Surrogate-model predictions

Within surrogate r²SCAN+rVV10, P63/mmc Ti2GaN(10-11) on Fm-3m YSb(100) is found to have an interfacial work of separation of 1.4 J/m2.

Pm-3n Nb3Sn(110) on Fd-3m Ca2Ta2O7(110) was studied in surrogate r²SCAN+rVV10 (remark: this method failed a lab check: work of separation), where its interfacial work of separation equals 1.4 J/m2.

Im-3m W(100) on Im-3m Mo(110) was studied in surrogate r²SCAN+rVV10, where its interfacial work of separation equals 6 J/m2.

Within surrogate r²SCAN+rVV10, Pm-3m HfRu(110) on P-3m1 Ag2BaS2(0001) (remark: this method failed a lab check: work of separation) is found to have an interfacial work of separation of 1.6 J/m2.